Task: estimate the ML-HSE06+SOC result for GaP0.375As0.625/Mg0.375Zn0.625Se (substrate: In0.375Al0.625As(001)) (remark: this method failed a lab check).
Answer: valence band discontinuity ΔEv (positive if higher in GaAs0.625P0.375) 1.2 eV

Task: estimate the ML-r²SCAN result for Al3Au4 (I4/mmm, tetragonal).
Answer: shear modulus of elasticity 33 GPa

Task: estimate the ML-r²SCAN+rVV10 result for TaO2(100) covered by α-W(100) (remark: this method failed a lab check).
Answer: work of interfacial separation 3.3 J/m²

Task: estimate the ML-r²SCAN+rVV10 result for InGaSb2 (Pna21) (remark: without LO-TO splitting).
Answer: highest phonon wavenumber at q = 0 (without LO–TO splitting) 214 cm⁻¹

Q: What does ML-r²SCAN+U give for the (001) face of Ba4Fe2KO10Ta (P1, triclinic) (from the bulk band edges)?
A: The VBM depth below vacuum is 3.2 eV.

Task: estimate the ML-HSE06 on a learned potential's paths result for Te_i diffusion in CuLiMg3Te5Zn (P-43m, cubic) (path: the easiest).
Answer: migration energy barrier 0.3 eV

Q: What does ML-r²SCAN give for Ti and Sr on each other's sites in Ir4Sr3Ti13 (Pm-3n, cubic) (charge: 0)?
A: The close anti-site pair energy is 1.5 eV.

Q: What does ML-r²SCAN+U give for FeMn2NbO6 (R3, rhombohedral)?
A: The estimated Eg is 1.8 eV.